# Predictions of a model fitted to DFT for real and hypothetical materials (not simulated directly)

Compound	Symmetry	Method	K_0 [GPa]
ZnCoSnF6 (zinc cobalt tin fluoride)	P312, No. 149	ML-r2SCAN+U	78
Yb3B (ytterbium boride)	I-4, No. 82	ML-r2SCAN	32.6
LiMgPt	Cmcm	ML-r2SCAN	77
Zn2Ti2O5 (zinc titanium oxide)	Pmn21, No. 31	ML-r2SCAN+U	158